| Compound | Symmetry | System | Functional | Remark | Result |
|---|---|---|---|---|---|
| TlC3O2N4H3 | No. 111 | - | ML-r2SCAN+rVV10 | without LO-TO splitting | top zone-centre optical mode 3499 cm^-1 |
| Rb2Na6Se3O | I4/mmm | - | ML-SCAN | - | E_f -1.27 eV per atom |
| a-As0.22Te0.74S0.04 | - | - | ML-r2SCAN+rVV10 | a learned potential made the glass | ΔEf 0.12 eV per atom |
| BaC2CaN4(10-14) | No. 166 | - | ML-r²SCAN | - | valence band maximum below the vacuum level 4.58 eV |
| lead disulfide (PbS2) | No. 142 | S-site As | ML-r2SCAN+rVV10 with HSE06 band edges | further charges may be stable | E(+/0) - E_VBM 0.15 eV |
| C18H4N2O4 | No. 14 | H vacancy migration, ion charge: 2, path: the easiest | ML-r2SCAN on a learned potential's paths | - | migration energy barrier 0.92 eV |
| CaMg2 | No. 194 | Ca_Mg + Mg_Ca antisite pair, charge: 0 | ML-r²SCAN | - | formation energy of a close antisite pair 1.03 eV |
| ThFeVH2 | Cmcm | (001) surface | ML-r²SCAN | - | work function 3.39 eV |